Formula, Symmetry, Case, Theory, Remark, Result
barium rhodium tin germanide BaRh2SnGe, "I4mm, #107", -, ML-DFT (r2SCAN), -, lightness in the CIE L*a*b* color space 73
ilmenite-type calcium stannate, -, "Cu dopant on a Sn site, in the growth limit that most favours this defect", ML-r²SCAN with HSE06 band edges, further charges may be stable, charge-state 0 formation energy (E_F at the VB maximum) 2.0 eV
zinc gallium selenide Zn3Ga2Se6, "R3, #146", -, ML-DFT (r2SCAN), -, zone-center wavenumber ν_LO of the highest longitudinal mode 276 cm^-1
gallium molybdenum oxide Ga2Mo4O9, "P-3c1, #165", -, ML-r²SCAN+U, -, predicted E_g (direct) 2.9 eV
copper nickel oxide CuNi4O5, "C2/m, #12", -, ML-r²SCAN+U and HSE06, -, frequency of the most intense IR-active phonon 406 cm^-1
La2TaPt3As4, P-4m2, -, ML-DFT (r2SCAN), -, daylight transmission at 10 nm thickness 26 %
Nb6B8Te13S26N4, "R-3m, #166", -, ML-r²SCAN+rVV10, -, average sound velocity 2.0 km/s
yttrium bismuth telluride YBiTe3, "R3m, #160", -, ML-r²SCAN + spin-orbit coupling, -, conduction band spin-splitting energy 143 meV
V6Cd11P3ClO33, "P-1, #2", -, ML-r²SCAN + spin-orbit coupling, -, spin-splitting coefficient α_CB 0.000 eV Å
Mg3TiZn2 intermetallic, "P4mm, #99", -, ML-DFT (r2SCAN), -, lowest plasmon excitation energy 13 eV
SrIrIn3Ga intermetallic, "Pmma, #51", -, ML-DFT (r2SCAN), -, interband contribution to ε_2 at 0.5 eV 17
potassium hexabromostannate, "Fm-3m, #225", -, ML-r²SCAN+rVV10, -, energy distance from the lowest conduction band to the next 4.1 eV
Hf4Mg2Nb2GeO14, "P-6m2, #187", -, ML-DFT (r2SCAN), -, C12 146 GPa
osmium palladium iodide Os7PdI16, "P21/c, #14", -, ML-r²SCAN+rVV10, -, cohesive energy E_c including the spin-orbit interaction 3.3 eV atom⁻¹
Sr3V2O3As4, P63, -, ML-r²SCAN shifted to the HSE06 gap, -, ordinary refractive index at 589 nm 3.2
Ge8H12BClN4Se2Be, "P-1, #2", -, ML-r²SCAN+rVV10 shifted to the HSE06 gap, -, predicted onset–gap separation (E_onset − E_gap) 0.17 eV